Calculated results with some random noise added

[approximate HSE06] m-HfO2, S in place of one O atom paired with Ti substituting for Hf: binding energy (positive if they attract) (S_O(0) + Ti_Hf(-1) → S_O–Ti_Hf(-1)) = 0.63 eV